1. (113)-oriented B3RhSm2 surface (Fmmm): ML-r²SCAN work function 3.2 eV
2. (114)-oriented GeTh surface (I4_1/amd): ML-r2SCAN+rVV10 work function 3.3 eV
3. (111)-oriented Nb2SbTi surface (Fm-3m): ML-r²SCAN work function 4.1 eV
4. In3HfO6 (Cmc21), (130) surface: ML-r²SCAN work function 4.1 eV
5. (0001)-oriented In2LaS4 surface (R-3m): ML-rev-vdW-DF2 work function 4.6 eV
6. (111)-oriented PtZr surface (P4/nmm): ML-r²SCAN work function 3.9 eV
7. (11-24)-oriented AlC2Hf4P surface (P-6m2): ML-PBEsol work function 3.7 eV
8. (001)-oriented Au2Ir3Pt25V10 surface (P-1): ML-r²SCAN work function 5.1 eV
9. (0001)-oriented Mn6NO surface (R-3): ML-r²SCAN work function 4.7 eV
10. (100)-oriented CrCu3IrLa2O11 surface (P2_1/m): ML-r²SCAN work function 5.3 eV
11. Ba20In18Ag3Sn (Cm), (010) surface: ML-r²SCAN work function 2.6 eV
12. V9Sn (Cmmm), (010) surface: ML-r²SCAN work function 4.6 eV